# A fitted model's guesses for materials that may not exist (not calculations)

triclinic Li2Rb2GeO4 [P-1] by ML-DFT (r2SCAN) -> incompressibility 48.7 GPa
cubic RbCaF3 (110)/tetragonal CuInSe2 (110) heterojunction by ML-r2SCAN+rVV10 with HSE06 band edges -> Ev(RbCaF3) - Ev(CuInSe2) -5.15 eV
V3Nb on amorphous ZrO2 by ML-DFT (r2SCAN) (remark: a learned potential made the glass; this method failed a lab check) -> EWF 3.91 eV
monoclinic FeSnOF3 [P21/m] by ML-r2SCAN+U -> shear modulus μ 22.8 GPa